triclinic Ag2 Mg2 Sb4 Y3 in P1, no. 1 by ML-r2SCAN+rVV10 (remark: without LO-TO splitting) → top zone-centre optical mode 235 cm⁻¹
orthorhombic Ag2 As1 Ba1 S4 in I222, no. 23 by ML-r2SCAN meta-GGA (remark: without LO-TO splitting) → top zone-centre optical mode 352 cm⁻¹
GdB3O6 in P63/mmc by ML-HSE06 hybrid DFT (remark: without LO-TO splitting) → top zone-centre optical mode 1567 cm⁻¹
orthorhombic Au4 Br2 I3 Tl1 in C222_1, no. 20 by ML-HSEsol (remark: without LO-TO splitting) → top zone-centre optical mode 234 cm⁻¹
BaSrCa2As2O in I4mm by ML-r2SCAN+rVV10 (remark: without LO-TO splitting) → top zone-centre optical mode 349 cm⁻¹
monoclinic Mo2 O8 Sr1 Zr1 in P2_1/c, no. 14 by ML-r2SCAN+U (remark: without LO-TO splitting) → top zone-centre optical mode 873 cm⁻¹
Tl12AgB5Se4S13 in Pbam by ML-r2SCAN meta-GGA (remark: without LO-TO splitting) → top zone-centre optical mode 896 cm⁻¹
monoclinic Ge1 Te4 Tm2 in P2/c, no. 13 by ML-r2SCAN meta-GGA (remark: without LO-TO splitting) → top zone-centre optical mode 165 cm⁻¹
tetragonal Ba1 Cu4 O17 P4 Ti1 in P4/nmm, no. 129 by ML-r2SCAN+U (remark: without LO-TO splitting) → top zone-centre optical mode 1194 cm⁻¹
triclinic B1 O3 Rb2 Tl1 in P1, no. 1 by ML-r2SCANh (remark: without LO-TO splitting) → top zone-centre optical mode 1305 cm⁻¹
KNaZn2H6O6 in P42bc by ML-r2SCAN+U (remark: without LO-TO splitting) → top zone-centre optical mode 3645 cm⁻¹
tetragonal F4 K1 Yb1 in P-42c, no. 112 by ML-r2SCAN meta-GGA (remark: without LO-TO splitting) → top zone-centre optical mode 453 cm⁻¹